Estimated by a model fitted to DFT

We ran ML-r²SCAN+rVV10 on the Cmmm BiTi8O7(010)/Pnma ZrPtGe(100) interface and found that its work of separation is 2.5 J/m².
When the P63/mmc Ti2AlC(0001)/P-421c Pd4Se(001) interface is calculated with ML-r²SCAN+rVV10, the work of separation is 5 J/m².